## 2L-CrBr3
ML-r²SCAN+rVV10 results
remark: this method failed a lab check
interlayer separation energy: 0.202 J/m2

## 2L-InTeNi
ML-r²SCAN+rVV10 results
remark: this method failed a lab check
interlayer separation energy: 0.446 J/m2

## bilayer Al2S3
ML-r²SCAN+rVV10 results
remark: this method failed a lab check
interlayer separation energy: 0.322 J/m2

## 2L-AgC2S2O6F6
ML-r²SCAN+rVV10 results
remark: this method failed a lab check
interlayer separation energy: 0.157 J/m2